Machine-learning estimates for possibly hypothetical materials (not first-principles results):

| Compound | Symmetry | System | Theory | Remark | Result |
|---|---|---|---|---|---|
| Rb₂K₂V₂O₇ | C2/m | - | ML-DFT (r2SCAN) | - | hole effective mass mp* 8.4 m₀ |
| hexagonal Hf₂S (101̄2)/rhombohedral NaLuS₂ (101̄4) interface | - | - | ML-r2SCAN+rVV10 | this method failed a lab check | work of separation (WoS) 1.46 J/m² |
| amorphous Si13Ge11Ga10Te66 | - | - | an ML model of a learned potential | - | mass density 4.87 g/cm³ |
| Nb₂Pd₈Ga | Immm | Ga_Pd–Pd_Ga double antisite, charge: 0 | ML-DFT (r2SCAN) | - | formation energy of a close antisite pair 0.94 eV |
| ScTiNb₂Pt₁₂ | P6₃/mmc | - | ML-DFT (r2SCAN) | - | Drude plasma frequency 2.15 eV |
| amorphous Sb0.8La0.2O2.3 on InGaSb2 | - | - | ML-r2SCAN with hybrid band edges | a learned potential made the glass; this method failed a lab check | conduction band offset (Sb₀.₈La₀.₂O₂.₃ relative to InGaSb₂) 0.70 eV |
| Ca₂CuZn₂At₃ | P6₃/mmc | - | ML-hybrid DFT (HSE06) | - | estimated band-gap energy 0.42 eV |
| Y₁₄Sc₇Al₄Fe₈C₁₅ | P4₂/m | - | ML-DFT (r2SCAN) | - | compression modulus 106 GPa |
| I4/mmm TiAl3(101) on Pbam PbZrO3(100) | - | - | ML-r2SCAN+rVV10 with HSE06 band edges | this method failed a lab check | n-SBH 1.60 eV |
| Sr₂YGa₃Cu₈Sn₄ | F4̄3m | - | ML-DFT (r2SCAN) | - | ρ(300 K) 35.7 micro-ohm cm |
| amorphous Hf54Mg30Si8Ti8 oxide | - | - | ML-r2SCAN+rVV10 | a learned potential made the glass | Young's modulus 135 GPa |
| interface of SrHfO₃ with Sr₀.₅Pb₀.₅SnO₃ on a (001) SrTiO₃ substrate | - | - | an ML model of a dielectric-dependent hybrid+SOC | this method failed a lab check | valence band offset Ev(SrHfO₃) − Ev(Sr₀.₅Pb₀.₅SnO₃) -0.96 eV |
| amorphous Ca₁₈.₅Nb₁₆.₃Sr₃O₆₂.₂ | - | - | ML-r2SCAN with HSE06's shift | a learned potential made the glass; this method failed a lab check | estimated Tauc optical gap 4.76 eV |
| interface of SrHfO₃ with Ba₀.₅Ca₀.₅TiO₃ on a (001) Ba₀.₅Pb₀.₅TiO₃ substrate | - | - | an ML model of a dielectric-dependent hybrid+SOC | this method failed a lab check | valence band offset Ev(SrHfO₃) − Ev(Ba₀.₅Ca₀.₅TiO₃) -0.71 eV |
| TiN (100)/monolayer GaSe junction | - | - | ML-r2SCAN+rVV10 | - | energy per unit area to separate the interface into unrelaxed slabs 0.59 J/m² |
| BaGaPO | P1̄ | - | ML-hybrid DFT (HSE06) | - | estimated band-gap energy 2.14 eV |
| Hf2Ga3 on SiGe(110) | - | - | ML-DFT (r2SCAN) | - | γ_int 0.81 J/m² |
| Zn3Al2N4 | P-3m1 | - | ML-hybrid DFT (HSE06) | without LO-TO splitting | highest-frequency Γ mode without LO–TO splitting 831 cm^-1 |
| calcium molybdate(110) surface | I4₁/amd | from the bulk band edges | ML-DFT (r2SCAN) | - | VBM depth below vacuum 8.27 eV |
| Rh (110)/monolayer PtSe₂ junction | - | - | ML-r2SCAN+rVV10 with HSE06 band edges | this method failed a lab check | n-SBH 1.09 eV |
| tetragonal Ta₅Ge₃ (211) on tetragonal Ca₄Sb₂O (001) | - | - | ML-r2SCAN+rVV10 with HSE06 band edges | this method failed a lab check | n-SBH 0.45 eV |
| AlGaSb₂ (110)/PdSn₄ interface | - | - | ML-r2SCAN with HSE06 band edges | this method failed a lab check | n-SBH 0.52 eV |
| interface of Ca₀.₅Pb₀.₅SnO₃ with PbSn₀.₂₅Ti₀.₇₅O₃ on a (001) Ba₀.₅Sr₀.₅HfO₃ substrate | - | - | an ML model of a dielectric-dependent hybrid+SOC | this method failed a lab check | conduction band offset Ec(PbSn₀.₂₅Ti₀.₇₅O₃) − Ec(Ca₀.₅Pb₀.₅SnO₃) -0.40 eV |
| amorphous Si–Al–O–N (25.6 at.% Si, 14.4 at.% Al, 34.2 at.% O and 25.8 at.% N) | - | - | ML-r2SCAN+rVV10 | a learned potential made the glass | Young's modulus 165 GPa |
| glassy Ti0.42Ta0.38Ba0.2O1.99 | - | - | ML-r2SCAN+rVV10 | a learned potential made the glass | formation energy E_f -3.24 eV per atom |
| V₂TcRu | Fm3̄m | - | ML-DFT (r2SCAN) | - | rigidity modulus 127 GPa |
| amorphous PTe (atomic ratio P:Te = 14:86) | - | - | ML-r2SCAN+rVV10 | a learned potential made the glass | Young's modulus 19.6 GPa |
| interface of In₀.₆₂₅Al₀.₂₅Ga₀.₁₂₅As with InAs on a (001) InP substrate | - | - | ML-HSE06+SOC | this method failed a lab check | conduction band offset Ec(InAs) − Ec(In₀.₆₂₅Al₀.₂₅Ga₀.₁₂₅As) -0.37 eV |
| TiTaRu2 | F-43m | - | ML-DFT (r2SCAN) | - | rigidity modulus 83 GPa |
| Ca₅P₄ | Cmce | - | ML-HSEsol | without LO-TO splitting | highest-frequency Γ mode without LO–TO splitting 414 cm^-1 |
| Lu₃₂BO₂₄N₇(001) surface | P4/mmm | - | an ML model of the study of adsorption in HSE06 (starting from r2SCAN's structures) | - | HSE06 adsorption energy of H -0.77 eV |
| thallium(III) selenide | C2/c | substitutional F on the Se site | ML-DD-RSH-CAM | further charges may be stable | (+/0) defect level above the top of the valence band 0.78 eV |